FeGe/Si (110) interface, with Ge segregated at the interface by ML-r²SCAN with HSE06 band edges (remark: this method failed a lab check) -> n-type SBH 0.4 eV
Hf2Ga3/Si (111) interface by ML-r²SCAN with HSE06 band edges (remark: this method failed a lab check) -> n-type SBH 0.4 eV
HfRh on InAlP2(001) by ML-r²SCAN with HSE06 band edges (remark: this method failed a lab check) -> n-type SBH 1.0 eV
TaRu/AlGaAs2 (110) interface by ML-r²SCAN with HSE06 band edges (remark: this method failed a lab check) -> n-type SBH 0.8 eV
NbRh/GaN (0001) interface by ML-r²SCAN with HSE06 band edges (remark: this method failed a lab check) -> n-type SBH 0.8 eV
Ni3Sb/Si (111) interface, with Pt segregated at the interface by ML-r²SCAN with HSE06 band edges (remark: this method failed a lab check) -> n-type SBH 0.6 eV
Zr2Si/ZnO (000-1) interface by ML-r²SCAN with HSE06 band edges (remark: this method failed a lab check) -> n-type SBH 0.1 eV
Zr2Si/ZnSe (001) interface by ML-r²SCAN with HSE06 band edges (remark: this method failed a lab check) -> n-type SBH 0.9 eV
ZrRu/β-Ga2O3 (100) interface by ML-r²SCAN with HSE06 band edges (remark: this method failed a lab check) -> n-type SBH 0.1 eV
GdB6/Ge (111) interface by ML-r²SCAN with HSE06 band edges (remark: this method failed a lab check; 4f levels left out) -> n-type SBH 0.5 eV
YPt3/ZnO (000-1) interface by ML-r²SCAN with HSE06 band edges (remark: this method failed a lab check) -> n-type SBH 0.1 eV
TiP on Si(001) by ML-r²SCAN with HSE06 band edges (remark: this method failed a lab check) -> n-type SBH 0.4 eV